Estimated by a model fitted to DFT

* WN(0001) [P-6m2]/NaBiO3(0001) [R-3] interface: ML-predicted r²SCAN+rVV10 (remark: this method failed a lab check: work of separation) ideal work of separation (W_sep) 0.76 J/m2